Estimates, from a fitted model

For each compound: ML-estimated lattice constant a [Å]; ML-estimated bulk modulus [GPa]
TeS [R-3m] 5.328 19
SmSb2Ni2 [I4/mmm] 4.346 100
Fe0.75Cu0.25Cr2S4 (iron copper chromium sulfide) [Fd-3m] 10.30 90
AgIn2S3I [F-43m] 8.27 35
Zn(BiO2)2 [P42/mbc] 8.96 55
FeSrGdCuSe5 [P4mm] 6.65 47
Ba2H3F [P-3m1] 4.519 34
Al-Ga-Ni compound Al2.24Ga0.76Ni2 [P-3m1] 4.143 130